Output of a DFT surrogate for materials that may not exist:

ML-r²SCAN run on Pd₄Cu₅Au₁₁ [C2/m, monoclinic] finished: formation energy = -0.08 eV/atom
ML-r²SCAN run on Tl₂HgAuF₇ [Pm, monoclinic] finished: formation energy = -1.65 eV/atom
ML-r²SCAN run on MgTa3Ir4 [I4/mmm] finished: formation energy = -0.60 eV/atom
ML-r²SCAN run on ordered PSn₀.₅Ge₀.₅ [P6/mmm, hexagonal] finished: formation energy = 0.08 eV/atom
ML-r²SCAN run on La₃C₂S₇IO [P3m1, trigonal] finished: formation energy = -1.50 eV/atom
ML-r²SCAN run on Ca₂NiRhGa [Imm2, orthorhombic] finished: formation energy = -0.50 eV/atom
ML-r²SCAN run on Hf₃ZrC₃N [Pm-3m, cubic] finished: formation energy = -1.36 eV/atom
ML-r2SCAN+rVV10 run on RbNaTcCl₆ [P-31c, trigonal] finished: formation energy = -1.59 eV/atom
ML-r²SCAN run on B₄As₅Se₂ [Aea2, orthorhombic] finished: formation energy = -0.06 eV/atom
ML-r²SCAN run on Ca5MgGa4 [P4/mmm] finished: formation energy = -0.38 eV/atom
ML-r²SCAN run on LaIrAl₉ [P6₃/mmc, hexagonal] finished: formation energy = -0.44 eV/atom
ML-r²SCAN run on La3ScAl2Cu3Pt3 [P4mm] finished: formation energy = -0.76 eV/atom
ML-r²SCAN run on NaB₆Pd₅ [P6₃/mmc, hexagonal] finished: formation energy = -0.05 eV/atom
ML-HSE06+D3 run on TlMg₃O(OH)₄F₃ [P2₁, monoclinic] finished: formation energy = -2.09 eV/atom
ML-r²SCAN run on TbP₂O₆ [C2/c, monoclinic] finished: formation energy = -2.78 eV/atom
ML-r²SCAN run on Ba₂Y₂Si₂O₉ [C2/m, monoclinic] finished: formation energy = -3.48 eV/atom
ML-r²SCAN run on Pd₂OF₂ [Fddd, orthorhombic] finished: formation energy = -0.90 eV/atom
ML-r2SCAN+rVV10 run on LaMg₂Ni [Cmcm, orthorhombic] finished: formation energy = -0.20 eV/atom
ML-r²SCAN run on Mg₂HfSnN₄ [P2/m, monoclinic] finished: formation energy = -1.03 eV/atom
ML-r²SCAN run on Ti₂VGe₂ [P4/mbm, tetragonal] finished: formation energy = -0.64 eV/atom
ML-r²SCAN run on ZnIn4ZrN6 [Cm] finished: formation energy = -0.38 eV/atom
ML-r2SCAN+rVV10 run on SF4 [Fdd2] finished: formation energy = -1.74 eV/atom
ML-r²SCAN run on BaAl₃Au₃F₁₅ [P-62m, hexagonal] finished: formation energy = -2.90 eV/atom
ML-HSEsol run on Ge₃Sb₂O₉ [P6₃/m, hexagonal] finished: formation energy = -1.59 eV/atom